ML-HSE06 with spin–orbit coupling predicts that the InAs/In0.625Al0.375As0.8125Sb0.1875 heterojunction on a (001) InAs substrate (remark: this method failed a lab check) has a band offset CBM(In0.625Al0.375As0.8125Sb0.1875) − CBM(InAs) of 0.49 eV.
ML-r²SCAN predicts that orthorhombic Ce7Al2Te2 in Imm2 has a modulus of rigidity of 25.6 GPa.
ML-r²SCAN gives monoclinic NaMgBO3 in C2/c (remark: without LO-TO splitting) an ω_max(Γ) of 1323 cm^-1.
ML-r²SCAN+rVV10 gives monoclinic ordered SnTe0.2Se0.8 in C2/m a formation energy per atom of -0.40 eV per atom.
ML-r²SCAN predicts that Mg2Ni5AlTb2 in P4/mbm (remark: 4f levels left out) has a predicted E_gap of 0.00 eV.
ML-r²SCAN+U gives CoV3(PO4)4 in P1 a predicted E_gap of 0.34 eV.
ML-r²SCAN predicts that the Ta host with Mn solute at T = 600 K has an intergranular segregation free energy of -0.70 eV.
an ML model of a learned potential gives amorphous Al0.37Si0.31Sc0.25Mg0.07O1.323N0.198 a mass per unit volume of 3.00 g/cm³.